ML-r²SCAN+rVV10 with HSE06 band edges gives GaPO₄(011̄2) with a Cu₃Au(111) overlayer a Φ_Bn of 2.58 eV.
an ML model of a learned potential gives amorphous Y₀.₄₁Si₀.₄Mg₀.₁₉O₁.₆₀₅ a ρ of 3.81 g/cm^3.
ML-r²SCAN+rVV10 predicts that the Ge₂As₂Te₅(0001) [P3̄m1]/PdP₂O₆(210) [Pmna] interface (remark: this method failed a lab check) has a work of separation (WoS) of 0.65 J m⁻².
an ML model of the study of a defect (r²SCAN, against HSE06's band edges) gives interstitial H in orthorhombic ThSiC₂ in P2₁2₁2₁ (remark: further charges may be stable) a defect formation enthalpy at mid-gap E_F under the growth conditions most favourable to the defect of 0.71 eV.